{"formula": "Ba₃CaGeN₄(011) slab", "sg": "P1, triclinic", "case": "from the bulk band edges", "xc": "ML-HSE06 hybrid DFT", "ionization energy [eV]": 2.15}